Values estimated by a neural network for known or invented materials (not calculations).

Calculations on a (10-14)-oriented rhombohedral Ba3In3PoBi8 surface (space group #166) with ML-r2SCAN+rVV10 yield a work function of 3.69 eV. Calculations on K3Ra2Ge2F15 (space group P63) with ML-r2SCAN and HSE06 yield an electronic permittivity of 2.07.